A fitted model's guesses

formula, functional, remark, estimated Tauc gap [eV]
non-crystalline Ti-Si-O (cation ratio Ti:Si = 70:30), ML-r2SCAN with HSE06's shift, a learned potential made the glass; this method failed a lab check, 4.25
non-crystalline Zr-Si-Ta-O (cation ratio Zr:Si:Ta = 88:8:4), ML-r2SCAN with HSE06's shift, a learned potential made the glass; this method failed a lab check, 5.07
"non-crystalline Sb-Se-S (28 at.% Se and 23 at.% S, balance Sb)", ML-r2SCAN with HSE06's shift, a learned potential made the glass; this method failed a lab check, 1.05
non-crystalline Y-Ba-Al-O (cation ratio Y:Ba:Al = 80:10:10), ML-r2SCAN with HSE06's shift, a learned potential made the glass; this method failed a lab check, 5.17
"non-crystalline GeBON (31.1 at.% Ge, 8.8 at.% B, 30.1 at.% O and 30.1 at.% N)", ML-r2SCAN with HSE06's shift, a learned potential made the glass; this method failed a lab check, 3.50
amorphous Ga59B34Si7 oxide, ML-r2SCAN with HSE06's shift, a learned potential made the glass; this method failed a lab check, 4.42
non-crystalline niobium silicon hafnium titanium oxide (Nb0.35Si0.34Hf0.16Ti0.15O2.175), ML-r2SCAN with HSE06's shift, a learned potential made the glass; this method failed a lab check, 4.41
non-crystalline titanium aluminum tantalum oxide (Ti0.7Al0.19Ta0.11O1.96), ML-r2SCAN with HSE06's shift, a learned potential made the glass; this method failed a lab check, 4.11
non-crystalline silicon boron germanium oxide (Si0.74B0.23Ge0.03O1.885), ML-r2SCAN with HSE06's shift, a learned potential made the glass; this method failed a lab check, 7.35
amorphous Sb17Ge15Ag68, ML-r2SCAN with HSE06's shift, a learned potential made the glass; this method failed a lab check, 1.37
amorphous Si69Al31 oxynitride with 22% N, ML-r2SCAN with HSE06's shift, a learned potential made the glass; this method failed a lab check, 5.77
non-crystalline tantalum tungsten lanthanum silicon oxide (Ta0.62W0.22La0.11Si0.05O2.475), ML-r2SCAN with HSE06's shift, a learned potential made the glass; this method failed a lab check, 4.33
"non-crystalline PAlZrTiON (20.4 at.% P, 10.6 at.% Al, 2.1 at.% Zr, 2.1 at.% Ti, 43.4 at.% O and 21.4 at.% N)", ML-r2SCAN with HSE06's shift, a learned potential made the glass; this method failed a lab check, 3.86
amorphous Hf23Te61Se16, ML-r2SCAN with HSE06's shift, a learned potential made the glass; this method failed a lab check, 1.08
non-crystalline aluminum niobium tantalum oxide (Al0.65Nb0.27Ta0.08O1.85), ML-r2SCAN with HSE06's shift, a learned potential made the glass; this method failed a lab check, 4.43
amorphous Sn37Se35Te28, ML-r2SCAN with HSE06's shift, a learned potential made the glass; this method failed a lab check, 0.61
non-crystalline hafnium aluminum niobium scandium oxide (Hf0.38Al0.34Nb0.18Sc0.1O1.87), ML-r2SCAN with HSE06's shift, a learned potential made the glass; this method failed a lab check, 4.48
amorphous Hf46Si30La24 oxide, ML-r2SCAN with HSE06's shift, a learned potential made the glass; this method failed a lab check, 5.87
non-crystalline hafnium silicon aluminum calcium oxide (Hf0.68Si0.19Al0.1Ca0.03O1.92), ML-r2SCAN with HSE06's shift, a learned potential made the glass; this method failed a lab check, 5.71
"non-crystalline S-In-Ge (33 at.% In and 27 at.% Ge, balance S)", ML-r2SCAN with HSE06's shift, a learned potential made the glass; this method failed a lab check, 0.54
non-crystalline titanium bismuth oxide (Ti0.66Bi0.34O1.83), ML-r2SCAN with HSE06's shift, a learned potential made the glass; this method failed a lab check, 3.67
non-crystalline aluminum niobium magnesium oxide (Al0.58Nb0.3Mg0.12O1.74), ML-r2SCAN with HSE06's shift, a learned potential made the glass; this method failed a lab check, 4.48
amorphous Ta52La48 oxide, ML-r2SCAN with HSE06's shift, a learned potential made the glass; this method failed a lab check, 5.07
"non-crystalline Ge-S-Te-Se (26 at.% S, 22 at.% Te and 10 at.% Se, balance Ge)", ML-r2SCAN with HSE06's shift, a learned potential made the glass; this method failed a lab check, 0.84
amorphous Si52B28Zr12Sr8 oxide, ML-r2SCAN with HSE06's shift, a learned potential made the glass; this method failed a lab check, 6.10
amorphous B52Si25Ca23 oxide, ML-r2SCAN with HSE06's shift, a learned potential made the glass; this method failed a lab check, 7.01
"non-crystalline Se-Si-Ge (25 at.% Si and 16 at.% Ge, balance Se)", ML-r2SCAN with HSE06's shift, a learned potential made the glass; this method failed a lab check, 1.82
"non-crystalline Se-In-As (33 at.% In and 32 at.% As, balance Se)", ML-r2SCAN with HSE06's shift, a learned potential made the glass; this method failed a lab check, 0.81
"non-crystalline Ge-Te-Ga-Sb (28 at.% Te, 12 at.% Ga and 8 at.% Sb, balance Ge)", ML-r2SCAN with HSE06's shift, a learned potential made the glass; this method failed a lab check, 0.44
amorphous Sr oxynitride with 21% N, ML-r2SCAN with HSE06's shift, a learned potential made the glass; this method failed a lab check, 2.41
non-crystalline Ge-doped HfO2 (3 cation % Ge), ML-r2SCAN with HSE06's shift, a learned potential made the glass; this method failed a lab check, 5.43
amorphous Si51B49 oxynitride with 8% N, ML-r2SCAN with HSE06's shift, a learned potential made the glass; this method failed a lab check, 6.48